Estimated by a model fitted to DFT

Compound  Method  Remark  Work of separation W_sep [J m⁻²]
P42/mnm CoGa3(100) on Fm-3m LaP(100)  surrogate r2SCAN+rVV10  this method failed a lab check: work of separation  1.66
film of cubic PbS (100) on cubic TmNiSb (110)  surrogate r2SCAN+rVV10  -  1.4